At the ML-r²SCAN+U level, the (10-11) face of AgBi(SO4)2 in R-3 (from the bulk band edges) shows an ionization energy of 7.51 eV.
According to ML-DFT (r2SCAN), the (001) face of Ca5Te4N4 in C2/m (from the bulk band edges) has an ionization energy of 4.63 eV.
According to ML-r²SCAN+rVV10, the (110) face of cubic BSb (from the bulk band edges) has an ionization energy of 4.72 eV.
According to ML-hybrid DFT (HSE06), the (101) face of FrNa2PS4 in I-42m (from the bulk band edges) has an ionization energy of 4.81 eV.
At the ML-DFT (r2SCAN) level, the (011) face of Ca2PdO3 in Immm (from the bulk band edges) shows an ionization energy of 2.76 eV.
According to ML-DFT (r2SCAN), the (10-10) face of Zr3Co(ON)3 in P63/m (from the bulk band edges) has an ionization energy of 5.18 eV.
At the ML-DFT (r2SCAN) level, the (10-1) face of Ca10As2S7 in P21/c (from the bulk band edges) shows an ionization energy of 3.60 eV.
According to ML-DFT (r2SCAN), the (11-1) surface of Bi5AlGeO12 in C2 (from the bulk band edges) has an ionization energy of 5.64 eV.
According to ML-DFT (r2SCAN), the (001) surface of CsCa3SiAs in P4/nmm (from the bulk band edges) has an ionization energy of 1.75 eV.
At the ML-r²SCAN+rVV10 level, the (110) face of Th2Se5 in Pbcn (from the bulk band edges) shows an ionization energy of 5.15 eV.
At the ML-hybrid DFT (HSE06) level, the (100) surface of NaB5O8 in P21/c (from the bulk band edges) shows an ionization energy of 9.03 eV.
At the ML-DFT (r2SCAN) level, the (001) face of Zn2PbO4 in P4122 (from the bulk band edges) shows an ionization energy of 6.28 eV.